| Compound | Symmetry | Functional | Remark | Result |
|---|---|---|---|---|
| interface of Al0.1875Ga0.8125As0.375Sb0.625 with InAsP (P content 68.75%), strained to InP (110) | - | ML-HSE06 + spin-orbit coupling | this method failed a lab check | electron barrier from the first layer into the second -0.53 eV |
| L12 VIr3 (111) deposited on cubic LiBr (100) | - | ML-r2SCAN+rVV10 with HSE06 band edges | this method failed a lab check | electron barrier 2.96 eV |
| film of Cu (001) on MgAl2O4 (001) (spinel structure) | - | ML-r2SCAN+rVV10 with HSE06 band edges | - | electron barrier 3.08 eV |
| LaNiInRuO6 | P4/nmm, No. 129 | ML-r2SCAN+U | - | formation energy -1.98 eV per atom |